Machine-learning estimates, not calculations

We ran ML-estimated r2SCAN+rVV10 on a cubic YZn(110)/AlB2-type YSi$_{2}$(11$\bar{2}$0) stack and found that its work of separation is 2.01 J/m².
We ran ML-estimated r2SCAN+rVV10 on a B2 VTc(111)/rhombohedral YOF(01$\bar{1}$2) stack (remark: this method failed a lab check: work of separation) and found that its work of separation is 1.34 J/m².
When a D022 NbGa$_{3}$(001)/cubic Laves phase PrPt$_{2}$(100) stack is calculated with ML-estimated r2SCAN+rVV10, the work of separation is 3.32 J/m².
When a hexagonal Ti$_{2}$GaC(0001)/hexagonal Ho(10$\bar{1}$1) stack is calculated with ML-estimated r2SCAN+rVV10, the work of separation is 3.19 J/m².
When a fcc Au(110)/rhombohedral Ba$_{3}$As$_{2}$O$_{8}$(0001) stack is calculated with ML-estimated r2SCAN+rVV10 (remark: this method failed a lab check: work of separation), the work of separation is 0.52 J/m².
We ran ML-estimated r2SCAN+rVV10 on a cubic FeNi$_{3}$(111)/trigonal PtSe$_{2}$(0001) stack and found that its work of separation is 1.77 J/m².
We ran ML-estimated r2SCAN+rVV10 on an orthorhombic HfSi(210)/tetragonal Fe$_{2}$B(001) stack and found that its work of separation is 4.03 J/m².
When a cubic SrPd$_{2}$(110)/TiSi$_{2}$(021) [Cmcm] stack is calculated with ML-estimated r2SCAN+rVV10, the work of separation is 3.18 J/m².
When an orthorhombic CrB(010)/tetragonal ZnF$_{2}$(110) stack is calculated with ML-estimated r2SCAN+rVV10 (remark: this method failed a lab check: work of separation), the work of separation is 1.48 J/m².
We ran ML-estimated r2SCAN+rVV10 on a cubic ScSb(100)/CsCl-type ThTe(110) stack and found that its work of separation is 1.14 J/m².
We ran ML-estimated r2SCAN+rVV10 on Pm-3m FeCo(110) on Cmcm ZrSi(010) and found that its work of separation is 3.89 J/m².
When a cubic RbH(100)/tetragonal Ba$_{3}$In$_{2}$O$_{6}$(001) stack is calculated with ML-estimated r2SCAN+rVV10, the work of separation is 0.74 J/m².
We ran ML-estimated r2SCAN+rVV10 on I41/amd Sn(101) on P6/mmm SrPd5(10-10) and found that its work of separation is 3.3 J/m².
When a fluorite CaF$_{2}$(110)/cubic RbH(110) stack is calculated with ML-estimated r2SCAN+rVV10, the work of separation is 0.44 J/m².
We ran ML-estimated r2SCAN+rVV10 on I4/mmm WSi2(101) on I-42d CuGaSe2(101) (remark: this method failed a lab check: work of separation) and found that its work of separation is 1.34 J/m².
We ran ML-estimated r2SCAN+rVV10 on a cubic ZrRh$_{3}$(100)/rhombohedral Pd$_{20}$Te$_{7}$(01$\bar{1}$2) stack and found that its work of separation is 3.54 J/m².
We ran ML-estimated r2SCAN+rVV10 on an A15 Nb$_{3}$Te(100)/trigonal Ta$_{2}$C(0001) stack and found that its work of separation is 3.99 J/m².
We ran ML-estimated r2SCAN+rVV10 on a cubic Sr$_{3}$SnO(100)/rhombohedral AgScO$_{2}$(01$\bar{1}$2) stack (remark: this method failed a lab check: work of separation) and found that its work of separation is 1.49 J/m².
We ran ML-estimated r2SCAN+rVV10 on an orthorhombic Ti$_{6}$Ge$_{5}$(010)/orthorhombic CaTiO$_{3}$(100) stack (remark: this method failed a lab check: work of separation) and found that its work of separation is 1.92 J/m².
When an oP$_{10}$-CrB$_{4}$(101)/fcc Pt(100) stack is calculated with ML-estimated r2SCAN+rVV10, the work of separation is 4.43 J/m².
When a tetragonal MoSi$_{2}$(110)/cubic TlBr(110) stack is calculated with ML-estimated r2SCAN+rVV10 (remark: this method failed a lab check: work of separation), the work of separation is 0.92 J/m².
When a rocksaline MgMoN$_{2}$(0001)/orthorhombic Ca$_{2}$SnO$_{4}$(010) stack is calculated with ML-estimated r2SCAN+rVV10, the work of separation is 2.55 J/m².
When the Tl(0001)/HfC(110) interface is calculated with ML-estimated r2SCAN+rVV10 (remark: this method has passed no lab check, and failed one on pairs that react), the work of separation is 1.97 J/m².
When an orthorhombic RbO(001)/orthorhombic OsAs$_{2}$(101) stack is calculated with ML-estimated r2SCAN+rVV10, the work of separation is 0.46 J/m².